Machine-learning estimates.

Within ML-r2SCAN+rVV10, ordered Ba2Sb0.5P0.5 in C2/c is found to have a stiffness matrix element C12 of 13 GPa.
LaCa2In2 in I4/mmm was studied in ML-r2SCAN, where its stiffness matrix element C12 equals 25 GPa.
La4NiCo in Fmmm was studied in ML-r2SCAN, where its stiffness matrix element C12 equals 29 GPa.
Nd3Pd3Rh in Cmcm was studied in ML-r2SCAN, where its stiffness matrix element C12 equals 80 GPa.
SrZn2Al6 in P4/mmm was studied in ML-r2SCAN, where its stiffness matrix element C12 equals 47 GPa.
Within ML-r2SCAN, MgCuGaGe in P4/nmm is found to have a stiffness matrix element C12 of 52 GPa.
Within ML-r2SCAN+rVV10, Np6Bi5S in C2/m is found to have a stiffness matrix element C12 of 34 GPa.
Ti4SiC2S in P-6m2 was studied in ML-r2SCAN, where its stiffness matrix element C12 equals 94 GPa.
Within ML-r2SCAN, Ti3Ga3In2 in Pmmm is found to have a stiffness matrix element C12 of 71 GPa.
Within ML-r2SCAN+rVV10, Sr2LaAgTe4 in R3 is found to have a stiffness matrix element C12 of 27 GPa.
LaBi2 in P21/c was studied in ML-r2SCAN, where its stiffness matrix element C12 equals 35 GPa.
Within ML-r2SCAN, ZrCuGa2 in P4/mmm is found to have a stiffness matrix element C12 of 83 GPa.
Within ML-r2SCAN, VPt6Sb in P4/mmm is found to have a stiffness matrix element C12 of 191 GPa.
Rb2Pt(LuO2)4Cl2 in P2_1/c was studied in ML-r2SCAN, where its stiffness matrix element C12 equals 54 GPa.
TaVGa2Sn4O12 in Pm was studied in ML-r2SCAN, where its stiffness matrix element C12 equals 44 GPa.
SrY2Se4 in Fd-3m was studied in ML-r2SCAN+rVV10, where its stiffness matrix element C12 equals 48 GPa.
Within ML-r2SCAN, Y6U2Os9Ru3C8 in Immm is found to have a stiffness matrix element C12 of 138 GPa.
BiGa2Te4 in P4/nnc was studied in ML-r2SCAN+rVV10, where its stiffness matrix element C12 equals 6 GPa.
Within ML-r2SCAN+rVV10, Rb3TeS2 in P-62m is found to have a stiffness matrix element C12 of 14 GPa.
SiRhPd6 in I4/mmm was studied in ML-r2SCAN, where its stiffness matrix element C12 equals 170 GPa.
Within ML-r2SCAN, Ca2LaGe18Mo18 in P4mm is found to have a stiffness matrix element C12 of 98 GPa.
Within ML-r2SCAN, Ca5Pt4Ga4 in I4/m is found to have a stiffness matrix element C12 of 56 GPa.
Within ML-r2SCAN, Ag2AuHf3 in Cm is found to have a stiffness matrix element C12 of 103 GPa.
Within ML-r2SCAN+rVV10, BaLaCu2 in R3m is found to have a stiffness matrix element C12 of 25 GPa.
Within ML-r2SCAN, CdBiF5 in C2/c is found to have a stiffness matrix element C12 of 36 GPa.
β-NdIr2Si2 was studied in ML-r2SCAN, where its stiffness matrix element C12 equals 138 GPa.
Fe2Rh3Sn in I4/mcm was studied in ML-r2SCAN, where its stiffness matrix element C12 equals 142 GPa.
Within ML-r2SCAN+rVV10, CaLa2CoP in C2 is found to have a stiffness matrix element C12 of 30 GPa.
Within ML-r2SCAN, Zr2TlAs in P63/mmc is found to have a stiffness matrix element C12 of 66 GPa.
EuCu9In2 in P4/mbm was studied in ML-r2SCAN, where its stiffness matrix element C12 equals 83 GPa.
Gd3In5O12 in I-43m was studied in ML-r2SCAN, where its stiffness matrix element C12 equals 105 GPa.
Zr3Ge2IrAl3 in P-62m was studied in ML-r2SCAN, where its stiffness matrix element C12 equals 99 GPa.